Estimates for ideal, clean interfaces

rhombohedral nickel carbide (01-12)/CrB-type tantalum monoboride (001) interface; ML-estimated r²SCAN+rVV10; work of separation 5.73 J/m2
orthorhombic nickel monosilicide (001)/cubic AuZn(110) interface; ML-estimated r²SCAN+rVV10; work of separation 2.58 J/m2